Compound  Symmetry  Theory  ε2 at 1.25 eV excluding the intraband (Drude) term
CdN₁₆Nb₁₅  Fmm2, #42  ML-r2SCAN  30.8
Ga₄Pd₂Zr₃  C2/m, #12  ML-r2SCAN  26.9
Co₂In₇Sb₂₂Sn₇Zn₈  R3̄, #148  ML-r²SCAN+rVV10  20.0
La2Mn3Cu9Sb7  P-6  ML-r2SCAN  25.4